{"compound": "CsNa₂LaCl₆", "space_group": "R3", "method": "ML-HSE06 hybrid DFT", "predicted band gap Eg [eV]": 6.60}
{"compound": "AgNiO₃", "space_group": "Cmmm", "method": "ML-HSE06 hybrid DFT", "predicted band gap Eg [eV]": 0.00}
{"compound": "Ba₂SiSe₄", "space_group": "P2₁/m", "method": "ML-HSEsol", "predicted band gap Eg [eV]": 3.18}
{"compound": "Ag₂MnCO₂F₅", "space_group": "P1̄", "method": "ML-HSE06 hybrid DFT", "predicted band gap Eg [eV]": 2.63}
{"compound": "TlPaSe₃", "space_group": "R3̄", "method": "ML-HSE06 hybrid DFT", "predicted band gap Eg [eV]": 1.75}
{"compound": "Sr2Mg2Zn15", "space_group": "R-3m", "method": "ML-HSE06 hybrid DFT", "predicted band gap Eg [eV]": 0.00}
{"compound": "rhombohedral lanthanum tungsten nitride", "method": "ML-HSE06 hybrid DFT", "predicted band gap Eg [eV]": 1.98}
{"compound": "NaCaZnAlTe₄", "space_group": "Pc", "method": "ML-DD-r²SCANH", "predicted band gap Eg [eV]": 3.29}
{"compound": "MgCaMo2O8", "space_group": "I-4m2", "method": "ML-HSE06 hybrid DFT", "predicted band gap Eg [eV]": 5.09}
{"compound": "Mg4ZnSe5", "space_group": "Cmc21", "method": "ML-G0W0 with spin-orbit coupling", "predicted band gap Eg [eV]": 4.11}
{"compound": "Y₆Cd₃O₂N₂Se₆F₂", "space_group": "P1̄", "method": "ML-HSE06 hybrid DFT", "predicted band gap Eg [eV]": 2.80}
{"compound": "Fr₂BaS₂", "space_group": "P3̄m1", "method": "ML-HSE06 hybrid DFT", "predicted band gap Eg [eV]": 2.86}